{"formula": "trigonal Cu4GeO4", "sg": "P-3m1", "xc": "ML-DFT (r2SCAN)", "plasma frequency [eV]": 0.89}
{"formula": "tetragonal Ba2NiTiO5", "sg": "P4/mmm", "case": "neutral point defect V_Ni, Ni-rich conditions", "xc": "ML-DFT (r2SCAN)", "formation energy [eV]": 2.61}
{"formula": "monoclinic Rh4Pt3Cu", "sg": "C2/m", "xc": "ML-DFT (r2SCAN)", "predicted band gap [eV]": 0.00}
{"formula": "Y2SnH", "sg": "P4/nmm", "xc": "ML-DFT (r2SCAN)", "formation energy [eV per atom]": -0.80}
{"formula": "VTc(100) (Pm-3m) with a Sn(100) (I4_1/amd) overlayer", "xc": "ML-r2SCAN+rVV10", "remark": "this method failed a lab check", "work of separation [J/m²]": 3.59}
{"formula": "trigonal Sr3Al3Ge2SbO14", "sg": "P321", "case": "point defect N_O", "xc": "ML-hybrid DFT (HSE06)", "remark": "further charges may be stable", "transition level above valence band (0/-1) [eV]": 2.65}
{"formula": "rhombohedral Rb2Ca2S3", "sg": "R-3m", "xc": "ML-hybrid DFT (HSE06)", "predicted band gap [eV]": 3.54}
{"formula": "rhombohedral InGePS", "sg": "R3m", "case": "point defect Sb_Ge", "xc": "ML-r2SCAN with HSE06 band edges", "remark": "further charges may be stable", "transition level above valence band (+1/0) [eV]": 0.98}